# Machine-learning estimates

With ML-r2SCAN, we obtain for LuTiN2 (space group P63/mcm) a plasmonic quality factor −ε_1/ε_2 at 633 nm of 0.10.